Estimates for ideal, clean interfaces

LaRu₂ (111) deposited on CdF₂ (110) | estimated r²SCAN+rVV10 (remark: this method failed a lab check: work of separation) | work of separation 1.89 J/m²
HfTe₂ (0001) deposited on MnIr (112) | estimated r²SCAN+rVV10 | work of separation 1.31 J/m²
Fm-3m LaH2(111) on F-43m ZnSe(111)A | estimated r²SCAN+rVV10 (remark: this method failed a lab check: work of separation) | work of separation 1.33 J/m²
Ru (101̄0) deposited on Bi₂O₂Te (103) | estimated r²SCAN+rVV10 (remark: this method failed a lab check: work of separation) | work of separation 2.21 J/m²